Values estimated by a neural network for real and hypothetical materials (not simulated directly)

[ML-r2SCAN] Co₁₃Ge₈Zn (space group P3₁21, no. 152): estimated bandgap = 0.00 eV
[ML-r2SCAN] Al₃FeTa₈ (space group P3m1, no. 156): estimated bandgap = 0.00 eV
[ML-r2SCAN+U] Ge₄Ho₂O₁₂Zn (space group P1̄, no. 2) (remark: 4f levels left out): estimated bandgap = 3.74 eV
[ML-r2SCAN] Au₃B₂Cs (space group Cmcm, no. 63): estimated bandgap = 0.00 eV
[ML-r2SCAN+rVV10] As₂Be₃V (space group Pmc2₁, no. 26): estimated bandgap = 0.00 eV
[ML-r2SCAN] CaY₅Zn₆ (space group Immm, no. 71): estimated bandgap = 0.00 eV
[ML-r2SCAN] Al₃₆Ga₃NiPrSn₃ (space group R3m, no. 160) (remark: 4f levels left out): estimated bandgap = 0.00 eV
[ML-r2SCAN] Ta₂TeZn (space group Fm3̄m, no. 225): estimated bandgap = 0.00 eV